Surrogate-model predictions

We ran surrogate r²SCAN+rVV10 on the BaO2 (001)/Li2O (111) interface and found that its work of separation is 0.41 J/m². We ran surrogate r²SCAN+rVV10 on the CuAl (001)/Cu3Au (100) interface and found that its work of separation is 3.1 J/m².